Surrogate-model predictions

With surrogate HSE06, we obtain for a beryllium-for-zirconium substitution complexed with a beryllium-for-zirconium substitution in ordered Hf0.5Zr0.5O2 [No. 7] (ordered alloy phase) (remark: shallow levels aren't counted) a (0/2−) thermodynamic transition level above the valence band edge of 1.67 eV.